Estimates for ideal, clean interfaces

Pnnm RuAs2(101) on Pm-3m SrTiO3(100) / surrogate r²SCAN+rVV10 / work of separation (WoS): 1 J m⁻²
Immm RbO(001) on F-43m AlSb(100) / surrogate r²SCAN+rVV10 / work of separation (WoS): 0.4 J m⁻²
Pnma nickel monosilicide (011) grown on I4/mmm zirconium dihydride (101) / surrogate r²SCAN+rVV10 / work of separation (WoS): 2.4 J m⁻²
I-42d ZnSnP2(110) on F-43m ThNiSn(110) / surrogate r²SCAN+rVV10 / work of separation (WoS): 1.9 J m⁻²
P6/mmm yttrium disilicide (10-11) grown on Cmcm vanadium monoboride (010) / surrogate r²SCAN+rVV10 / work of separation (WoS): 3.5 J m⁻²
P4$_{3}$2$_{1}$2 yttrium pyrogermanate (001) grown on P4$_{2}$/mnm magnesium antimonate (001) / surrogate r²SCAN+rVV10 / work of separation (WoS): 2 J m⁻²
R-3m CuAlO2(01-12) on Fddd SrN6(011) / surrogate r²SCAN+rVV10 / work of separation (WoS): 0.7 J m⁻²
Pmc21 ScAlN2(110) [wurtzite (10-10)] on R-3m MgAl2Se4(0001) / surrogate r²SCAN+rVV10 / work of separation (WoS): 0.4 J m⁻²
P4/mbm Mo$_{3}$B$_{2}$(201) grown on P-4m2 InGaSb$_{2}$(112) [zincblende (110)] / surrogate r²SCAN+rVV10 (remark: this method failed a lab check: work of separation) / work of separation (WoS): 2.1 J m⁻²
P6$_{3}$/mmc magnesium(0001) grown on Pm-3m tetrairon nitride (110) / surrogate r²SCAN+rVV10 / work of separation (WoS): 2 J m⁻²
Cmcm Fe$_{3}$Al$_{2}$Si$_{4}$(010) grown on Im-3m lithium(110) / surrogate r²SCAN+rVV10 / work of separation (WoS): 2.1 J m⁻²
Cmcm MgTi2O5(110) on I-42m NiSi3P4(100) / surrogate r²SCAN+rVV10 / work of separation (WoS): 0.7 J m⁻²
F-43m zinc selenide (110) grown on Pmn2$_{1}$ AgCd$_{2}$GaS$_{4}$(100) / surrogate r²SCAN+rVV10 / work of separation (WoS): 0.4 J m⁻²
Fm-3m Co(100) on P-6m2 ZrTe(11-20) / surrogate r²SCAN+rVV10 / work of separation (WoS): 2.5 J m⁻²
P6/mmm niobium diboride (0001) grown on P6$_{3}$/mmc ruthenium(10-11) / surrogate r²SCAN+rVV10 / work of separation (WoS): 5.9 J m⁻²
Fm-3m Pd(110) on P63/mmc La(0001) / surrogate r²SCAN+rVV10 / work of separation (WoS): 4.4 J m⁻²
Pm-3n trivanadium silicide (100) grown on Fm-3m lithium antimonide (100) / surrogate r²SCAN+rVV10 (remark: this method failed a lab check: work of separation) / work of separation (WoS): 1.7 J m⁻²
Fm-3m SnF$_{3}$(100) grown on I-42d magnesium silicon arsenide (101) / surrogate r²SCAN+rVV10 / work of separation (WoS): 0.9 J m⁻²
I4/mcm pentaniobium trisilicide (100) grown on I4$_{1}$md niobium phosphide (001) / surrogate r²SCAN+rVV10 / work of separation (WoS): 4.3 J m⁻²
Pm-3m LaPd$_{3}$(100) grown on P-62m CaAgAs(10-10) / surrogate r²SCAN+rVV10 (remark: this method failed a lab check: work of separation) / work of separation (WoS): 2.6 J m⁻²
Im-3m niobium(110) grown on Pm-3m LaPd$_{3}$(100) / surrogate r²SCAN+rVV10 / work of separation (WoS): 4.3 J m⁻²
Fm-3m PtSn$_{2}$(110) grown on P3$_{1}$21 beryllium fluoride (10-11) / surrogate r²SCAN+rVV10 (remark: this method failed a lab check: work of separation) / work of separation (WoS): 0.4 J m⁻²
P2$_{1}$/c molybdenum dioxide (10-1) grown on P6$_{3}$/mmc potassium arsenide (0001) / surrogate r²SCAN+rVV10 (remark: this method failed a lab check: work of separation) / work of separation (WoS): 1 J m⁻²
Pnma calcium zirconate (100) grown on Pa-3 ruthenium disulfide (100) / surrogate r²SCAN+rVV10 / work of separation (WoS): 0.8 J m⁻²